Estimated by a model fitted to DFT

NbP(001)/Cu(110) interface by ML-estimated r2SCAN+rVV10 → work of separation 3.8 J/m2
Tl(0001) on N-ended TaN(0001) (tungsten carbide structure) by ML-estimated r2SCAN+rVV10 (remark: this method has passed no lab check, and failed one on pairs that react) → work of separation 1.6 J/m2
trigonal La<sub>2</sub>O<sub>3</sub>(0001)/BaHI(001) interface by ML-estimated r2SCAN+rVV10 → work of separation 0.3 J/m2
Nb<sub>2</sub>GaC(0001)/PaAs(100) interface by ML-estimated r2SCAN+rVV10 → work of separation 3.3 J/m2
AlP(110)/La<sub>4</sub>Ti<sub>3</sub>O<sub>12</sub>(0001) interface by ML-estimated r2SCAN+rVV10 → work of separation 0.7 J/m2
Cmcm ZrTe5(010) on Cmc21 Cs2S3(110) by ML-estimated r2SCAN+rVV10 (remark: this method failed a lab check: work of separation) → work of separation 0.2 J/m2
YGe(001)/Bi<sub>2</sub>Se<sub>3</sub>(0001) interface by ML-estimated r2SCAN+rVV10 (remark: this method failed a lab check: work of separation) → work of separation 0.8 J/m2
Na<sub>2</sub>O(111)/Lu<sub>2</sub>Si<sub>2</sub>O<sub>7</sub>(110) interface by ML-estimated r2SCAN+rVV10 → work of separation 1 J/m2
PbSb<sub>2</sub>O<sub>6</sub>(10-11)/Er<sub>2</sub>O<sub>2</sub>Se(0001) interface by ML-estimated r2SCAN+rVV10 → work of separation 1.3 J/m2
Pt(111) on SrHfO<sub>3</sub>(001) by ML-estimated r2SCAN+rVV10 (remark: this method failed a lab check: a work of adhesion's change between two substrates) → work of separation 1.5 J/m2
FeB(210)/Ir<sub>2</sub>Si(100) interface by ML-estimated r2SCAN+rVV10 → work of separation 4.2 J/m2
Fm-3m Mg2Sn(110) on Pnma ThSe2(100) by ML-estimated r2SCAN+rVV10 → work of separation 0.7 J/m2
Al<sub>3</sub>Sc(111) on TaN-terminated Ta<sub>2</sub>N(−12−11) by ML-estimated r2SCAN+rVV10 (remark: this method has passed no lab check, and failed one on pairs that react) → work of separation 3.1 J/m2
P-421m BaSe3(100) on R3m Sb2TeSe2(0001) by ML-estimated r2SCAN+rVV10 → work of separation 0.3 J/m2
YbIn(110)/AgAlS<sub>2</sub>(101) interface by ML-estimated r2SCAN+rVV10 (remark: this method failed a lab check: work of separation) → work of separation 1.8 J/m2
ZrTe<sub>2</sub>(0001)/KMnF<sub>3</sub>(111) interface by ML-estimated r2SCAN+rVV10 (remark: this method failed a lab check: work of separation) → work of separation 0.3 J/m2